Neither calculated nor measured, every value below is a machine-learned model's estimate of what the named method would find. Some random noise has been added.

The value we adopt for the estimated r2SCAN segregation energy (final minus initial energy as the dopant leaves the semiconductor interior for the best interface site) of WC (WC type) on Si(001) with one Pd atom in an interstitial position at the interface (remark: an idealized interface) is -1.59 eV.
Our estimated r2SCAN estimate of the dopant segregation energy (positive if the dopant prefers the semiconductor interior to every interface site) for HfH2 (relaxed from COD 2310961) on Si(001) with one N atom in place of a host Si atom at the interface (remark: an idealized interface) is -2.73 eV.
Density functional theory with estimated r2SCAN puts the segregation energy for TiAl2 (relaxed from COD 1528043) on Si(001) with Bi on a host lattice site at the interface (remark: an idealized interface) at 0.03 eV.
The estimated r2SCAN value of the dopant segregation energy for the Ta interstitial in the interfacial region of YGe/Si(110) (remark: an idealized interface) is about -2.8 eV.
For the bulk-to-interface segregation energy of P at a site normally held by Si at the plane of contact between Ca2N and Si(111) (remark: an idealized interface), estimated r2SCAN yields about -1.8 eV.
The short answer is that the estimated r2SCAN segregation energy (dopant energy at the best interface site minus that inside the semiconductor) for the Nb_i defect at the plane of contact between PdCu3 and Si(111) (remark: an idealized interface) is -1.97 eV.
Property: segregation energy per atom (most stable interface position minus a position inside the semiconductor); system: P occupying one Si site sitting between the TiNi2Ga (relaxed from COD 1522461) film and the Si(111) surface (remark: an idealized interface); estimated r2SCAN value: about -0.1 eV.
The table lists the estimated r2SCAN bulk-to-interface transfer energy (dopant energy at the best interface site minus that in the semiconductor) for the amorphous Ga2O3/Si(001) interface with F at an interstitial site (remark: an idealized interface; a learned potential made the glass) as about -2.28 eV.
Modelling a single Cu interstitial placed at the CoSi2-on-Ge(111) interface (remark: an idealized interface) with estimated r2SCAN, one finds that the segregation energy (final minus initial energy as the dopant leaves the semiconductor interior for the best interface site) is -1.2 eV.
The segregation energy (minimum dopant energy over interface sites minus its energy within the semiconductor) that estimated r2SCAN assigns to amorphous Ti0.8B0.2O1.63N0.18 on SiGe(001) with the B interstitial at the interface (remark: an idealized interface; a learned potential made the glass) is about -1.93 eV.
Property: bulk-to-interface segregation energy; system: a single Cr interstitial at the interface of Si(001) with an overlayer of Cr (remark: an idealized interface); estimated r2SCAN value: about -2.4 eV.
For the S-on-Ge substitution at the buried interface of Ag-covered Ge(110) (remark: an idealized interface), we find the estimated r2SCAN segregation energy (best interface site versus semiconductor bulk, negative values favour pile-up) to be about -2.12 eV.
As for the Fe interstitial where NiGe meets Si(111) (remark: an idealized interface), the interface segregation energy with estimated r2SCAN comes out at -2.11 eV.
Within estimated r2SCAN, the segregation energy (dopant energy at the best interface site minus that inside the semiconductor) for a single Sc interstitial at the junction of V3B2 (relaxed from COD 1510850) and Si(111) (remark: an idealized interface) comes to -2.2 eV.
